Machine-learning estimates, not calculations

{"formula": "monoclinic HfO2", "sg": "P21/c", "case": "Mn on Hf's site next to a vacancy of O", "xc": "ML-predicted HSE06 hybrid DFT", "complex binding energy for EF = Ev + Eg/2 (positive means attraction) [eV]": 1.85}
{"formula": "θ-Al₂O₃", "sg": "#12", "case": "Sn–B complex (Sn_{Al}–B_{Al})", "xc": "surrogate HSE06 hybrid DFT", "complex binding energy for neutral pair from neutral constituents (positive means attraction) [eV]": 0.43}
{"formula": "SiC", "sg": "P63mc", "case": "vanadium migration by the interstitial mechanism, 4H, charge -1", "xc": "ML-estimated r2SCAN meta-GGA", "migration barrier [eV]": 2.86}